# Learned estimates of DFT results for possibly hypothetical materials

| Crystal | Symmetry | Case | Theory | Remark | Result |
|---|---|---|---|---|---|
| SnO2 | P42/mnm | (110) surface | ML-r²SCAN+rVV10 | - | ionization potential 7.74 eV |
| Ba₆Hf₂ZrTe₁₂ | Amm2 | - | ML-r²SCAN+rVV10 | - | mean lattice thermal conductivity with one isotope of each element at 300 K by the Boltzmann equation in r2SCAN 0.70 W/(m K) |
| Cu₃PdO₃ | C2/c | (110) slab, from the bulk band edges | ML-HSE06 | - | ionization potential 6.01 eV |
| amorphous Sb33Se62Te5 | - | - | ML-r²SCAN+rVV10 | a learned potential made the glass | density 5.21 g/cm³ |
| MgP₂ | I4₁22 | Se_P center | ML-r²SCAN with HSE06 band edges | further charges may be stable | transition level above valence band (+1/0) 1.52 eV |
| amorphous Si₀.₉In₀.₁O₁.₉₅/gallium nitride interface | - | - | ML-r²SCAN with hybrid band edges | a learned potential made the glass; this method failed a lab check | electron barrier 2.45 eV |
| Mg₉Zn₄Cu₁₈Au₂ | P4₂/mmc | Mg and Au on each other's sites, charge: 0 | ML-r2SCAN | - | energy to exchange two nearby atoms 0.24 eV |
| Sr₂CdSb₂ | Ibam | Ga_Cd center | ML-r²SCAN+rVV10 with HSE06 band edges | further charges may be stable | transition level above valence band (+1/0) 0.70 eV |
| Sr₂SMoO₆ | P-1 | - | ML-r²SCAN+U and HSE06 | - | electronic permittivity 3.98 |
| K3LiAg2As2 | Pm | - | ML-r²SCAN+rVV10 | - | hole mass 1.97 m_e |
| Rb₂Mn₃NbTe₄Se | P-1 | (001) slab, from the bulk band edges | ML-HSE06 | - | ionization potential 3.69 eV |
| orthorhombic calcium manganite (010) on rhombohedral NaInS₂(10-11) | - | - | ML-r²SCAN+rVV10 with HSE06 band edges | - | valence offset (film less substrate) -0.95 eV |
| amorphous Al41Ta40Sb19 oxide | - | - | ML-r2SCAN | a learned potential made the glass | formation energy -2.80 eV/atom |
| cubic CuAu₃(110) on top of hexagonal technetium(10-10) | - | - | ML-r²SCAN+rVV10 | this method failed a lab check | work of separation 3.76 J/m² |
| Pr2Ca3Si4 | P21/c | - | ML-r2SCAN | - | plasma frequency 1.48 eV |
| Ba4ZrO6 | R-3c | (10-11) surface | ML-r2SCAN | - | surface energy 0.81 J/m2 |